Estimates for ideal, clean interfaces

Cmcm Pd3Te2(110) on P-3m1 Pr2O2S(0001) by surrogate r²SCAN+rVV10 (remark: this method failed a lab check: work of separation) → work of separation 0.79 J m-2
orthorhombic Ir2Si (001) on top of ferroelectric orthorhombic ZrO2 (100) by surrogate r²SCAN+rVV10 (remark: this method failed a lab check: work of separation) → work of separation 1.6 J m-2
Fd-3m Ge(100) on C2/c Ba2ZnO3(001) by surrogate r²SCAN+rVV10 → work of separation 1.24 J m-2
cubic Fe (111) on top of tetragonal CuAu (001) by surrogate r²SCAN+rVV10 → work of separation 3.85 J m-2
P63/mmc InSe(0001) on Fm-3m MgO(100) by surrogate r²SCAN+rVV10 → work of separation 0.28 J m-2
BeAl2O4 (101)/Pt3Sn (111) interface by surrogate r²SCAN+rVV10 (remark: this method failed a lab check: a work of adhesion's change between two substrates) → work of separation 1.31 J m-2
α-Pt2Si (101) on top of rhombohedral NaInSe2 (11-20) by surrogate r²SCAN+rVV10 (remark: this method failed a lab check: work of separation) → work of separation 1.25 J m-2
hexagonal BN (0001) on top of orthorhombic InS (101) by surrogate r²SCAN+rVV10 → work of separation 0.26 J m-2
fcc Pd (110) on top of orthorhombic MoO3 (100) by surrogate r²SCAN+rVV10 (remark: this method failed a lab check: work of separation) → work of separation 1.05 J m-2
trigonal Ni2In3 (0001) on top of α2-Ti3Al (0001) by surrogate r²SCAN+rVV10 → work of separation 2.7 J m-2
WSi2 (101)/Ag (111) interface by surrogate r²SCAN+rVV10 (remark: this method has passed no lab check, and failed one on pairs that react) → work of separation 2.25 J m-2
trigonal Ag2F (10-10) on top of tetragonal SrGa4 (101) by surrogate r²SCAN+rVV10 → work of separation 2.46 J m-2
P4/mbm V3B2(100) on I41/amd ScPO4(110) by surrogate r²SCAN+rVV10 (remark: this method failed a lab check: work of separation) → work of separation 1.51 J m-2
Ti(0001) on TaN-ended TaN(11−21) (ε-TaN structure) by surrogate r²SCAN+rVV10 (remark: this method has passed no lab check, and failed one on pairs that react) → work of separation 4.34 J m-2
β-Lu2Si2O7 (110) on top of trigonal CdAs2O6 (10-11) by surrogate r²SCAN+rVV10 → work of separation 1.14 J m-2
SrF2 (111)/Ce (111) interface by surrogate r²SCAN+rVV10 (remark: this method failed a lab check: a work of adhesion's change between two substrates) → work of separation 0.63 J m-2
trigonal Ag2F (10-10) on top of orthorhombic PdSi (011) by surrogate r²SCAN+rVV10 → work of separation 2.06 J m-2
cubic ZrMo2 (111) on top of cubic BaSe (100) by surrogate r²SCAN+rVV10 (remark: this method failed a lab check: work of separation) → work of separation 1.57 J m-2
fcc Au (110) on top of tetragonal CoSn2 (110) by surrogate r²SCAN+rVV10 → work of separation 2.18 J m-2
P-31m CdAs2O6(10-11) on Pnma TaVO5(100) by surrogate r²SCAN+rVV10 → work of separation 0.24 J m-2
cubic TiN (100) on top of cubic Hg3S2Cl2 (100) by surrogate r²SCAN+rVV10 (remark: this method failed a lab check: work of separation) → work of separation 1.27 J m-2
hexagonal Ru (0001) on top of cubic SrCl2 (110) by surrogate r²SCAN+rVV10 (remark: this method failed a lab check: work of separation) → work of separation 0.62 J m-2
ilmenite-type CaSnO3 (0001) on top of hexagonal MoTe2 (0001) by surrogate r²SCAN+rVV10 → work of separation 0.35 J m-2
cubic Cu3Au (111) on top of α-Po (100) by surrogate r²SCAN+rVV10 → work of separation 1.25 J m-2